Surrogate-model predictions

crystal  space group  case  theory  result
SiC  F-43m  Cr migration by the interstitial mechanism, 3C, charge +3  surrogate hybrid DFT (HSE06)  migration barrier 2.92 eV
o-HfO2  Pca2_1  Si_{O}–Sc_{Hf} pair  ML-estimated hybrid DFT (HSE06)  binding energy Eb (positive if bound) for (Sc_{Hf}–Si_{O}) (q = -3) formed from Sc_{Hf} (q = -1) + Si_{O} (q = -2) -0.3 eV